crystal & theory & result \\
\hline
perovskite YScO3(001) on top of cubic RuGe(110) & ML-r2SCAN+rVV10 with HSE06 band edges & barrier height for holes going from YScO3 to RuGe -3.13 eV \\
PbFCl-type CaHBr(001) on top of cubic BeSe(100) & ML-r2SCAN+rVV10 with HSE06 band edges & barrier height for holes going from CaHBr to BeSe -1.93 eV \\